## Na2BaV3F12 (space group #75)
ML-r²SCAN+U results
E_f: -3.3 eV/atom